Machine-learning estimates, not calculations

Calculations on Pm-3m HfRu(111) on P63mc CdSe(11-20) with surrogate r2SCAN+rVV10 (remark: this method failed a lab check: work of separation) yield a W_sep of 2.14 J/m2.
Calculations on Cmcm CaTi2O4(021) on P63/mmc Hf(0001) with surrogate r2SCAN+rVV10 yield a W_sep of 3.32 J/m2.
Calculations on a film of B2 HoMg (100) on γ′-Cu3Al (001) with surrogate r2SCAN+rVV10 yield a W_sep of 2.83 J/m2.
Calculations on a film of α-V3S (110) on hexagonal Hf (10-10) with surrogate r2SCAN+rVV10 yield a W_sep of 3.77 J/m2.
Calculations on I41/amd YSi2(001) on Cmce Ba2PdF6(100) with surrogate r2SCAN+rVV10 (remark: this method failed a lab check: work of separation) yield a W_sep of 0.99 J/m2.
With surrogate r2SCAN+rVV10, we obtain for the Cr (110)/Si-terminated A15-type Mo3Si (110) interface (remark: this method has passed no lab check, and failed one on pairs that react) a W_sep of 4.29 J/m2.
Calculations on a film of orthorhombic InS (101) on cubic PbSe (110) with surrogate r2SCAN+rVV10 yield a W_sep of 0.5 J/m2.
Calculations on a film of orthorhombic Ag3PS4 (010) on trigonal ZrS2 (0001) with surrogate r2SCAN+rVV10 yield a W_sep of 0.31 J/m2.
With surrogate r2SCAN+rVV10, we obtain for Pnma Fe3C(010) on R-3c Ga2O3(10-11) (remark: this method failed a lab check: work of separation) a W_sep of 2.87 J/m2.
Calculations on a film of C15 HfMo2 (110) on tetragonal ZrO2 (100) with surrogate r2SCAN+rVV10 (remark: this method failed a lab check: work of separation) yield a W_sep of 2.8 J/m2.
Calculations on a film of fcc Pt (110) on orthorhombic SrZrO3 (010) with surrogate r2SCAN+rVV10 (remark: this method failed a lab check: work of separation) yield a W_sep of 2.11 J/m2.
Calculations on a film of tetragonal SrS2 (001) on tetragonal CdZnTe2 (112) [zincblende (110)] with surrogate r2SCAN+rVV10 yield a W_sep of 0.6 J/m2.